Machine-learning estimates, not calculations

Calculations on the O-Li pair (O_i–Li_i) in A-type lanthanum sesquioxide with estimated HSE06 (remark: shallow levels aren't counted) yield a transition level below conduction band (+1/-1) of 3.33 eV.